Approximate values from a learned model for possibly hypothetical materials (not calculations):

With ML-r2SCAN, we obtain for orthorhombic Lu2ZnO4 (Pmc2_1) a hole mass of 2.52 m_0.
With ML-r2SCAN, we obtain for Zr4As2O13 (C2) a hole mass of 4.7 m_0.
Calculations on monoclinic SrLaAgSe3 (P2_1/m) with ML-r²SCAN+rVV10 yield a hole mass of 1.02 m_0.
With ML-r2SCAN, we obtain for tetragonal TbCuOSe (P4/nmm) a hole mass of 0.83 m_0.
Calculations on rhombohedral Ag3PO4 (R3c) with ML-r2SCAN yield a hole mass of 2.17 m_0.
With ML-r²SCAN+rVV10, we obtain for orthorhombic CsDySiO4 (P2_12_12_1) a hole mass of 5.8 m_0.
With ML-HSE06 with spin-orbit coupling where it matters, averaged at 300 K, over all directions, we obtain for monoclinic VTe3 (P2_1/c) an average hole effective mass (HSE06) of 2.07 m_0.
Calculations on orthorhombic LiHo6NpIO16 (I222) with ML-r2SCAN yield a hole mass of 17.9 m_0.